Estimates, from a fitted model

For each compound: ML-estimated forbidden gap [eV]; ML-estimated atomic volume Ω [Å³/atom]; ML-estimated formation energy [eV atom⁻¹]; ML-estimated dielectric constant; ML-estimated linear thermal expansion coefficient [ppm/°C]
BaY$_{0.51}$Gd$_{0.49}$Mn$_2$O$_5$: 1.6, 13.11, -2.8, 21.2, 11.9
ZnSiSbAs: 1.3, 24.1, -0.15, 13.5, 6.7
GeS$_{0.7}$O$_{0.3}$: 1.8, 20.5, -0.60, 16.1, 12.8
Ti2Sb2O7 (space group Fm-3m): 2.8, 12.84, -2.4, 197, 9.6
Ag$_2$Ge$_2$Mn$_3$Se$_8$: 1.9, 24.5, -0.51, 11.4, 8.1
Ge$_2$Hg$_3$Li$_2$Se$_8$: 1.6, 25.1, -0.52, 14.6, 10.4
Ag$_6$PS$_5$Br$_{0.95}$Cl$_{0.05}$: 2.0, 21.3, -0.27, 11.6, 19.0
Hf1.98Zr0.02SN2: 3.1, 14.18, -2.0, 20.7, 7.2
Sn$_{0.05}$Sr$_{0.95}$Se: 3.5, 30.2, -2.2, 10.7, 14.9
CuGeS$_7$Y$_3$: 2.5, 20.2, -1.7, 14.1, 10.8
CrSi$_{0.92}$Bi$_{0.08}$Te$_3$: 0.35, 27.2, -0.31, 16.0, 12.0
FMg$_5$O$_9$Sc$_3$: 5.9, 10.65, -3.5, 14.0, 9.9
CrNdO$_{10}$S$_2$Tm$_6$: 2.7, 14.42, -3.5, 15.3, 9.6
Br$_9$Dy$_2$Rb$_3$: 4.8, 35.4, -2.1, 7.7, 31.8
La4Er3Al3SiO17: 6.2, 13.48, -3.7, 15.4, 7.8
tetragonal LaSI (lanthanum sulfide iodide) (space group P4/nmm, tetragonal): 3.5, 31.8, -2.2, 12.8, 18.3
Na$_2$NiS$_3$Sb: 1.4, 21.6, -0.80, 14.3, 22.7
As$_2$Cs$_2$GeS$_6$: 2.3, 29.1, -0.71, 10.3, 27.9
AgNb3(SeO6)2: 3.0, 13.89, -2.0, 29.2, 8.9
AgC4Cl9O: 3.0, 22.3, -0.38, 4.11, 30.9
Rb$_{0.11}$H$_{0.15}$Co$_{0.97}$Ni$_{0.03}$O$_{2.05}$: 1.0, 11.60, -1.2, 11.2, 13.4
Tl$_2$S$_{0.95}$O$_{0.05}$: 1.1, 28.7, -0.33, 28.0, 24.6
Mo$_{1.71}$W$_{0.29}$Se$_4$: 1.5, 20.1, -0.77, 13.6, 8.7
Mg$_{0.2}$AgHg$_{0.8}$AsS$_3$: 1.9, 22.0, -0.27, 17.2, 13.4
orthorhombic Cu$_{1.92}$Zn$_{0.98}$Ge$_{0.1692}$Sn$_{0.0108}$Si$_{0.85}$Se$_4$ (space group Pmn2$_1$, orthorhombic): 1.9, 21.4, -0.50, 10.2, 10.3
CdSe$_{0.55}$S$_{0.45}$: 2.0, 26.7, -0.75, 9.2, 4.1
Sn$_{0.63}$Ge$_{0.37}$Se: 0.9, 25.4, -0.40, 27.1, 14.5
PH$_7$C$_2$O$_2$: 5.8, 9.49, -0.53, 3.84, 28.5
EuP₂S₆: 2.4, 23.6, -0.9, 8.6, 15.8
Y$_{0.55}$Sc$_{0.45}$N: 1.4, 12.90, -2.0, 61, 9.0
Ca$_2$N$_4$VY: 2.3, 14.79, -1.4, 16.2, 9.4
Mo$_{0.5}$Tc$_{0.5}$P$_4$: 0.41, 15.00, -0.42, 21.5, 7.1